Surrogate-model predictions

With ML-predicted r2SCAN+rVV10, we obtain for orthorhombic CaTi2O4(021)/MoSi2-type TaNi2(001) a work of separation of 3.17 J/m².

With ML-predicted r2SCAN+rVV10, we obtain for P-3m1 Ta2C(01-11) on Pm-3m ScRh3(111) a work of separation of 4.24 J/m².

Calculations on cubic LuRh2(110)/hexagonal MnBi(10-10) with ML-predicted r2SCAN+rVV10 yield a work of separation of 2.6 J/m².

With ML-predicted r2SCAN+rVV10, we obtain for trigonal SiTe2(10-10)/fluorite-type HgF2(110) (remark: this method failed a lab check: work of separation) a work of separation of 0.43 J/m².

With ML-predicted r2SCAN+rVV10, we obtain for L12 NbIr3(100)/fcc Pt(111) a work of separation of 5.75 J/m².

Calculations on the orthorhombic perovskite-structured NaTaO3(001)–Al(001) interface with ML-predicted r2SCAN+rVV10 (remark: this method failed a lab check: a work of adhesion's change between two substrates) yield a work of separation of 1.09 J/m².

With ML-predicted r2SCAN+rVV10, we obtain for β-Mo2N(100)/kagome CoSn(10-10) a work of separation of 2.84 J/m².

With ML-predicted r2SCAN+rVV10, we obtain for hexagonal Pd2Si(11-21)/tetragonal TiGa3(101) a work of separation of 2.95 J/m².

Calculations on cubic ScSb(100)/tetragonal ZnGa2Te4(100) with ML-predicted r2SCAN+rVV10 (remark: this method failed a lab check: work of separation) yield a work of separation of 0.4 J/m².

Calculations on cubic VN(100)/hexagonal TiB2(10-11) with ML-predicted r2SCAN+rVV10 yield a work of separation of 2.41 J/m².

With ML-predicted r2SCAN+rVV10, we obtain for antifluorite Na2Te(111)/hexagonal PbI2(0001) a work of separation of 0.16 J/m².

With ML-predicted r2SCAN+rVV10, we obtain for the fluorite-structured PbF2(110)–Pt(001) interface (remark: this method failed a lab check: a work of adhesion's change between two substrates) a work of separation of 0.7 J/m².